Machine-learning estimates, not calculations

With estimated r2SCAN+rVV10, we obtain for Pnnm Zr2Se(100) on P21/m NbSe3(10-1) a W_sep of 1.65 J m⁻².
With estimated r2SCAN+rVV10, we obtain for the hexagonal Ti2AlC(0001)/trigonal SnS2(0001) interface (remark: this method failed a lab check: work of separation) a W_sep of 3.95 J m⁻².